Task: estimate the ML model of a dielectric-dependent hybrid+SOC result for the interface of BiGaO<sub>3</sub> with CaZr<sub>0.75</sub>Ti<sub>0.25</sub>O<sub>3</sub> (substrate: CaHfO<sub>3</sub>(001)) (remark: this method failed a lab check).
Answer: hole barrier from BiGaO<sub>3</sub> into CaZr<sub>0.75</sub>Ti<sub>0.25</sub>O<sub>3</sub> 1.21 eV